Estimated by a model fitted to DFT

fcc copper (110)/rhombohedral barium hexafluorogermanate (01-12) by estimated r2SCAN+rVV10 (remark: this method failed a lab check: work of separation) => interfacial work of separation 0.6 J/m²